Predictions of a model fitted to DFT for possibly hypothetical materials (not simulated directly):

Calculations on hexagonal ScPtCd(11-21) (P-62m) with ML-r2SCAN+rVV10 yield a vacuum work function of 4.00 eV. With ML-HSE06 with spin–orbit coupling, we obtain for a MgSe/In0.5Ga0.5As0.625P0.375 heterostructure on a (001) GaAs substrate (remark: this method failed a lab check) a conduction band offset (In0.5Ga0.5As0.625P0.375 relative to MgSe) of -0.60 eV. With ML-r2SCAN+rVV10 with HSE06 band edges, we obtain for tetragonal SnO2(101) with a CrB-type TaB(010) overlayer (remark: this method failed a lab check) an electron barrier height of -0.24 eV. With an ML model of the study of adsorption in HSE06+D4 (starting from r2SCAN+rVV10's structures), we obtain for rhombohedral HfMn4S8(01-12) (R-3m) a S adsorption energy (HSE06+D4) of 0.02 eV. Calculations on InVN2 (I4mm) with ML-r²SCAN yield a Drude plasma frequency of 1.71 eV. Calculations on AlGa3N4 (Cm) with ML-r²SCAN yield an average electron effective mass of 0.226 m_0. Calculations on Pm-3m TiIr3(110) on C2/m Ca3V2O8(201) with ML-r2SCAN+rVV10 with HSE06 band edges (remark: this method failed a lab check) yield an electron barrier height of 0.94 eV. Calculations on an a-Sn0.8Zn0.2O1.8/GaN gate stack with ML-r2SCAN with hybrid band edges (remark: a learned potential made the glass; this method failed a lab check) yield a conduction band offset (Sn0.8Zn0.2O1.8 relative to GaN) of -1.14 eV. With ML-r²SCAN, we obtain for melt-quenched amorphous silicon yttrium scandium oxynitride (Y/(Si+Y+Sc) = 0.19, Sc/(Si+Y+Sc) = 0.11, N/(N+O) = 0.2) (remark: a learned potential made the glass) an estimated E_g including tail states of 3.65 eV. With ML-r²SCAN, we obtain for cubic Zn6TcO8(211) (Fm-3m) a VBM depth below vacuum of 4.89 eV. With ML-r2SCAN+rVV10 with HSE06 band edges, we obtain for orthorhombic SrCaGe(001) on an orthorhombic RuSb2(101) substrate a valence band offset (SrCaGe relative to RuSb2) of -0.02 eV. Calculations on the (131) surface of FeGe5 (Cmmm) with ML-r²SCAN yield an adsorption energy E_ads of S at the r2SCAN level of -0.79 eV. With ML-r²SCAN, we obtain for orthorhombic Sr3MgGeN4 (Pnna) a shear elastic modulus of 47.4 GPa. With ML-r2SCAN+rVV10, we obtain for Sn(101)/single-layer PdS2 a rigid work of separation of 0.43 J/m^2. With ML-r²SCAN, we obtain for tetragonal Mn5AlRh2 (I4/mcm) a Drude plasma frequency of 2.48 eV. With an ML model of a dielectric-dependent hybrid with spin–orbit coupling, we obtain for an AgTaO3/Ca0.5Pb0.5Hf0.25Ge0.75O3 heterostructure on a (001) SrHf0.25Ti0.75O3 substrate (remark: this method failed a lab check) a conduction band offset (Ca0.5Pb0.5Hf0.25Ge0.75O3 relative to AgTaO3) of 0.69 eV.